Estimates, from a fitted model

Columns: ML-estimated band gap [eV]; ML-estimated volume per atom [Å³]
Hf0.6Zr0.4Se2 | 1.05 25
CdLa2Se4 | 1.92 28
AlGdBa2Te5 | 1.52 35
Cd3Tl2Rb9Sb3Se13 | 1.93 34
BaBe2P2 | 1.17 18.3
Cu0.495Fe0.005GePb1.75S4 | 1.47 24
ScBr3 | 3.95 30
Bi2InSe4Cl | 1.12 27